Estimated by a model fitted to DFT

WC(10-10)/Al5C3N(0001) interface; surrogate r2SCAN+rVV10 (remark: this method failed a lab check: work of separation); work of separation: 1.51 J m⁻²
P-3m1 NiTe2(0001) on P63/mcm Hf5Ge3(0001); surrogate r2SCAN+rVV10; work of separation: 2.47 J m⁻²
Ag(100)/Gd2BiO2(101) interface; surrogate r2SCAN+rVV10; work of separation: 1.09 J m⁻²
Fm-3m Tl2PtCl6(111) on Fm-3m CaF2(111); surrogate r2SCAN+rVV10; work of separation: 0.31 J m⁻²